Machine-learned estimates follow: all values approximate what the named method would give, and none is a calculation or measurement. Some random noise has been added.

The entry for C on N's site next to interstitial Au in wurtzite GaN (P63mc) records the ML-HSE association energy (positive means attraction) for neutral defects as 1.7 eV.
The ML-r²SCAN value of the relaxed separation energy per unit area for the Hf(0001)/Pd2Si(11-21) (Fe2P structure) interface after the addition of an amount of F equivalent to 1.00 ML (remark: not checked against measurements) is 0.04 J/m2.
We consider the W_Mo-Re_Mo complex in 2H-molybdenum(IV) sulfide (P63/mmc, no. 194), for which the ML-HSE binding energy (positive if they attract) (between neutral defects) is 0.5 eV.
Using ML-r²SCAN, we find that the minimum segregation energy (interface minus semiconductor interior, at the most favourable site) for the EuSi2 (ThSi2 type)/Si(001) heterointerface hosting C substituting for Si (remark: an idealized interface) is -1.4 eV.
With ML-r²SCAN, the segregation energy (negative when the best interface site is more stable than a site inside the semiconductor) for an extra Cl atom between lattice sites sitting between the Y2C (relaxed from COD 1531888) film and the Si(001) surface (remark: an idealized interface) is -6.7 eV.
The entry for Mn at an interstitial site in the interfacial region of Pt2Si (ThH2 type)/Si(111) (remark: an idealized interface) records the ML-r²SCAN segregation energy (energy change on moving the dopant from inside the semiconductor to its most stable interface site) as about -1.6 eV.
If you need the binding energy of the added interstitial for one Cr atom in an interstitial position bound to the vacancy-centred Be2V cluster in diamond-cubic Ge (Fd-3m) (remark: all defects neutral), ML-HSE gives 2.3 eV.
